Estimated by a model fitted to DFT

crystal  symmetry  case  functional  remark  result
monoclinic HfO2  -  N interstitial defect next to an O vacancy  ML-predicted HSE06  shallow levels aren't counted  transition level above valence band (+1/-1) 3.05 eV
cubic Sc2O3  -  Co interstitial defect next to an In-on-Sc substitution  ML-HSE06  shallow levels aren't counted  transition level above valence band (+3/+2) 1.14 eV
β-Si3N4  -  H interstitial defect next to a Te-on-N substitution  ML-predicted HSE06  -  binding energy (positive if they attract) (between neutral defects) 3.61 eV
MgO  -  N-on-O substitution next to a Ga-on-O substitution  surrogate HSE06  -  binding energy (positive if they attract) (Ga_O(+1) + N_O(-1) → Ga_O–N_O(0)) 1.62 eV
α-Al2O3  -  Ta-on-Al substitution next to a Mg-on-Al substitution  surrogate HSE06  -  binding energy (positive if they attract) (Mg_Al(-1) + Ta_Al(-1) → Mg_Al–Ta_Al(-2)) -0.23 eV
Si2N2O  Cmc21  B migration by the interstitial mechanism, orthorhombic, charge +1  ML-estimated HSE06  -  migration barrier 1.55 eV
2H-WS2  P63/mmc  Ca on W's site next to Mo on W's site  surrogate HSE06  -  binding energy (positive if they attract) (Ca_W(-2) + Mo_W(0) → Ca_W–Mo_W(-2)) -0.13 eV
hexagonal La2O3  -  V_La-mediated Ni_La diffusion, -4 charge state  ML-estimated r²SCAN  -  migration barrier 1.56 eV
C  Fd-3m  Cl interstitial defect next to substitutional Ca  estimated HSE06  -  binding energy (positive if they attract) (Fermi level at the valence band's top) 2.21 eV
orthorhombic NiSi  -  migration of the H interstitial  ML-predicted r²SCAN  -  migration barrier 0.49 eV
Nb  -  V_Nb-mediated Ag_Nb diffusion  ML-estimated r²SCAN  -  migration barrier 1.07 eV
ZnO  -  Be interstitial defect next to a Sc-on-Zn substitution  ML-estimated HSE06  shallow levels aren't counted  transition level above valence band (+3/+1) 2.29 eV
cubic BAs  F-43m  Hf on B's site next to N on As's site  ML-estimated HSE06  -  binding energy (positive if they attract) (between neutral defects) 1.89 eV
zinc-blende ZnS  -  V_Zn-mediated Hf_Zn diffusion, neutral  ML-estimated HSE06  -  migration barrier 1.6 eV
In2O3  Ia-3  Ga migration by the vacancy mechanism, bixbyite, on In's site, paired with a vacancy of In, charge -3  estimated r²SCAN  -  migration barrier 2.09 eV
3C-SiC  F-43m  Pd-on-C substitution next to a Ba-on-C substitution  ML-estimated HSE06  -  binding energy (positive if they attract) (Ba_C(0) + Pd_C(+1) → Ba_C–Pd_C(+1)) 1.43 eV
monoclinic ZrO2  -  Y-on-Zr substitution next to a Mg-on-Zr substitution  estimated HSE06  -  binding energy (positive if they attract) (Mg_Zr(+1) + Y_Zr(-1) → Mg_Zr–Y_Zr(0)) 0.76 eV
rutile SnO2  P42/mnm  vanadium interstitial defect next to an Ag-on-Sn substitution  ML-predicted HSE06  -  binding energy (positive if they attract) (Ag_Sn(-3) + vanadium_i(+3) → Ag_Sn–vanadium_i(0)) 4.21 eV
AlAs  F-43m  Ni migration by the interstitial mechanism, zinc-blende, charge +2  ML-predicted HSE06  -  migration barrier 0.83 eV
Si  -  substitutional Ti next to substitutional Te  ML-estimated HSE06  -  binding energy (positive if they attract) (Te_Si(+2) + Ti_Si(0) → Te_Si–Ti_Si(+2)) 0.49 eV
2H-MoS2  P63/mmc  Ge on Mo's site next to Sc on Mo's site  surrogate HSE06  -  binding energy (positive if they attract) (Fermi level at the conduction band's bottom) -1.12 eV
hexagonal GeO2  -  Zn-on-Ge substitution next to a Mg-on-Ge substitution  ML-HSE06  shallow levels aren't counted  transition level above valence band (+1/0) 0.78 eV
zinc-blende Si0.5Ge0.5  -  F interstitial defect next to a Pd-on-Ge substitution, an ordered alloy  ML-estimated HSE06  -  binding energy (positive if they attract) (Pd_Ge(0) + F_i(-1) → Pd_Ge–F_i(-1)) 0.58 eV
hexagonal BN  -  migration of the Ba interstitial, +2 charge state  estimated r²SCAN  -  migration barrier 0.48 eV
zinc-blende InP  F-43m  Hf on In's site next to P on In's site  estimated HSE06  -  binding energy (positive if they attract) (Fermi level at mid-gap) -0.45 eV
cubic Y2O3  -  Si-on-O substitution next to a N-on-O substitution  ML-estimated HSE06  -  binding energy (positive if they attract) (N_O(-1) + Si_O(+4) → N_O–Si_O(+3)) 3.29 eV
AlN  -  Sn-on-Al substitution next to a S-on-N substitution  estimated HSE06  shallow levels aren't counted  transition level above valence band (0/-1) 5.41 eV
GaN  -  Nb-on-Ga substitution next to a Cd-on-Ga substitution  estimated HSE06  shallow levels aren't counted  transition level above valence band (+1/0) 2.54 eV
CdTe  -  Ni interstitial defect next to a F-on-Te substitution  ML-estimated HSE06  -  binding energy (positive if they attract) (Fermi level at the conduction band's bottom) 0.48 eV
TiN  -  V_Ti-mediated As_Ti diffusion  estimated r²SCAN  -  migration barrier 3.35 eV
ordered zinc-blende In0.5Ga0.5As  -  migration of the Mn interstitial, +1 charge state  ML-r²SCAN  -  migration barrier 0.39 eV
β-Ga2O3  -  K interstitial defect next to an In-on-Ga substitution  ML-estimated HSE06  -  binding energy (positive if they attract) (between neutral defects) 0.06 eV